Predictions of a model fitted to DFT for known or invented materials (not simulated directly):

- film of titanium(0001) on C54-structured titanium disilicide (001): ML-r²SCAN+rVV10 spacing 2.04 Å
- film of nickel(111) on pentatungsten trisilicide (101): ML-r²SCAN+rVV10 spacing 1.76 Å
- Ca(111) on ZrSiO4(100) (zircon structure): ML-r²SCAN+rVV10 spacing 1.60 Å
- Ga(010) on B-ended MgB2(10−14) (aluminium diboride structure): ML-r²SCAN+rVV10 spacing 1.07 Å
- Pd(111) on Al-ended Ta2AlC(0001) (211 MAX structure): ML-r²SCAN+rVV10 spacing 2.04 Å
- film of palladium(001) on tungsten trioxide (001): ML-r²SCAN+rVV10 spacing 1.67 Å
- Ti(0001) on TaN-ended Ta2N(11−21) (ε-Fe2N structure): ML-r²SCAN+rVV10 spacing 2.11 Å
- film of osmium(0001) on niobium monoboride (010): ML-r²SCAN+rVV10 spacing 2.26 Å
- K(110) on YAlO3(100) (orthorhombic perovskite structure): ML-r²SCAN+rVV10 spacing 2.24 Å
- Al(111) on Mg2SiO4(100) (olivine structure): ML-r²SCAN+rVV10 spacing 2.23 Å
- film of iridium(001) on gallium phosphate (01−12): ML-r²SCAN+rVV10 spacing 1.81 Å
- film of iridium(111) on potassium bromide (110): ML-r²SCAN+rVV10 spacing 2.71 Å